These calculated values have been blurred a little, so none is exact

We ran approximate DFT-HSE06 on the complex formed by an In-for-Hf substitution and a missing O atom (In<sub>Hf</sub>–v<sub>O</sub>) in monoclinic hafnia in P2<sub>1</sub>/c, #14 and found that its E<sub>b</sub> for In<sub>Hf</sub><sup>0</sup> + v<sub>O</sub><sup>2+</sup> → (In<sub>Hf</sub>–v<sub>O</sub>)<sup>2+</sup> (> 0 is attractive) is 0.49 eV.